Surrogate-model predictions for real and hypothetical materials (not first-principles results).

With ML-r2SCAN+rVV10, we obtain for I41/a ZrGeO4(001) on Pca21 HfO2(110) (remark: this method failed a lab check) a W_sep of 2.01 J m⁻².
With ML-HSE, we obtain for triclinic C₁₂H₁₃BF₂Ag₄ [#2] an estimated E_gap of 3.19 eV.
With ML-r²SCAN, we obtain for the B_Sc–Sc_B double antisite in monoclinic BO₃Sc [#15] (charge: 0) a site-exchange energy for two neighboring atoms of 4.07 eV.
With ML-r²SCAN, we obtain for tetragonal AgAuCo₂ [#139] an estimated E_gap of 0.00 eV.
Calculations on the interface of Ge₀.₉₀₆₂₅Si₀.₀₉₃₇₅ with In₀.₁₈₇₅Al₀.₆₂₅Ga₀.₁₈₇₅P, (001) orientation, at the in-plane lattice constant of GaSb with ML-HSE06+SOC (remark: this method failed a lab check) yield a conduction-band offset (second layer minus the first layer) of 0.38 eV.
With ML-HSE, we obtain for monoclinic BaO₆RaTi₂ [#8] an estimated E_gap of 3.62 eV.
With ML-r2SCAN+rVV10 with HSE06 band edges, we obtain for the Mgᵢ defect in hexagonal MgSe [#186] (defect formation energy minimized over growth conditions) (remark: further charges may be stable) a formation energy ΔE_f with the Fermi level at the center of the bandgap of 0.36 eV.
Calculations on the cubic Al₇Ti₂Zn₂ (111) surface [#225] with ML-RPBE yield a RPBE-calculated carbon adsorption energy ΔE_C* of 2.11 eV.
With ML-r2SCAN+rVV10, we obtain for the ZrSiTe/monolayer InSe junction an unrelaxed work of adhesion of 0.26 J m⁻².
Calculations on C6H18F2N2O2Mg [P21] with ML-r2SCAN+rVV10 yield an estimated E_gap of 5.97 eV.
With ML-r²SCAN, we obtain for tetragonal IrRe₄Zn [#123] a shear elastic modulus of 157 GPa.
Calculations on the interface of SrSnO₃ with CaSn₀.₂₅Zr₀.₇₅O₃, (001) orientation, at the in-plane lattice constant of BiInO₃ with an ML model of a dielectric-dependent hybrid+SOC (remark: this method failed a lab check) yield a valence-band offset (first layer minus the second layer) of -0.08 eV.